These calculated values have been blurred a little, so none is exact.

With the approximate HSE06 + spin-orbit coupling functional, the conduction band offset of the second layer with respect to the first layer for AlAs0.5Sb0.5/In0.4375Ga0.5625As on In0.4375Ga0.5625As(001) works out to -1.01 eV.
In the case of Zn incorporated on Ge or Si sites at the boundary between the Si0.5Ge0.5 layer and the underlying Si(110) (1.19×10¹⁴ atoms/cm²) (remark: the alloy is an ordered stand-in), the energy for Ge-site substitution in the Si0.5Ge0.5 interior with respect to the main interfacial site from approximate r2SCAN is -0.07 eV.
Density functional theory with approximate r2SCAN puts the grain boundary segregation free energy for zirconium in gold at 450 K at -0.05 eV.
Entry for Hf migration by the vacancy mechanism in La2O3 (P-3m1, hexagonal, on La's site, paired with a vacancy of La, charge -2): approximate r2SCAN upper-bound migration barrier for 3D percolation = 3.4 eV.
System: the PbWO4(101)/Cu(111) interface (remark: this method failed a lab check: a work of adhesion's change between two substrates); functional: approximate r2SCAN+rVV10; reversible work per unit area to separate the interface into two free surfaces: 1.04 J m⁻².
The approximate r2SCAN value of the interfacial segregation energy relative to bulk AlAs for carbon substituted for arsenic at the interface of AlAs grown on GaAs(001) (1.56×10¹⁴ atoms/cm²) is about -0.1 eV.
Applied to Ge in place of Al or Ga at the interface of Al0.5Ga0.5As on GaAs(001) (1.56×10¹⁴ per cm²), approximate HSE06 gives the interfacial segregation energy relative to bulk GaAs as -0.09 eV.
In the case of C in place of Ge or Si at the interface of Si on Si0.75Ge0.25(001) (0.41×10¹⁴ per cm²) (remark: the alloy is an ordered stand-in), the change in the band offsets of Si relative to Si0.75Ge0.25 from approximate r2SCAN is 0.0 eV.
The approximate r2SCAN number for the metastable ε(2−/−) − Ev of interstitial H next to interstitial H in cubic Y2O3 (Ia-3) is 1.72 eV.
[approximate PBE0] The Eb (Ge(Zr)^{+} + La(Zr)^{+} -> (Ge(Zr)-La(Zr))^{2+}, isolated defects minus complex) for a defect pair of La substituting for Zr and Ge substituting for Zr in monoclinic zirconium(IV) oxide (P21/c, #14) (remark: the host may rearrange around La_Zr(+1)) is 0.7 eV.
The predicted ideal work of separation (unrelaxed) for a Ga(010) contact to 1L-Bi2Te3, using approximate r2SCAN+rVV10, is about 0.4 J m⁻².
We consider Si-site C at the junction of amorphous Co0.50Si0.50 with Si (sample no. 4, layer 1, site no. 3, local environment: 3 Co, 2 Si), for which the approximate r2SCAN (VASP, unrelaxed, k points: 2, spin: False) segregation energy ΔE_seg vs. bulk is 0.36 eV.
Density functional theory with approximate HSE06 puts the migration energy barrier along the [0 0 1] direction for Sn(i) diffusion in θ-aluminum(III) oxide (4+ charge state) (remark: r2SCAN's barrier changed by +0.51 eV from the smaller supercell to the larger, so it may not be converged in the cell's size; In r2SCAN a form with the displaced host atom further from the guest, or the host further rearranged, lies up to 0.4 eV below the lowest compact form; The r2SCAN search in 100 sites also met a path whose top is at only about 1.6 eV) at 1.96 eV.
